1. Ca<sub>2</sub>In on a BeTe(110) substrate: ML-DFT-r2SCAN interface energy -1.5 J/m2
2. Rb5IO6 (space group C2/m), (010) surface: ML-DFT-r2SCAN VBM depth below vacuum 2.9 eV
3. TaNb3Mo (space group Cm): ML-DFT-r2SCAN predicted bandgap energy 0.0 eV
4. Sr<sub>2</sub>Sm<sub>3</sub>Pt<sub>3</sub> (space group P6<sub>3</sub>/mcm), (11-22) face: ML-DFT-r2SCAN work function φ 2.8 eV